Machine-learning estimates (not first-principles results).

orthorhombic Fr₇PdBr₇F₃₂ (space group Immm)
functional: ML-r2SCAN shifted to the HSE06 gap
Δn (long-wavelength limit): 0.133